Machine-learning estimates, not calculations

formula	system	theory	binding energy, neutral complex from neutral partners [eV]
α-quartz SiO2	Li on Si's site next to a vacancy of O	ML-predicted HSE06	4.93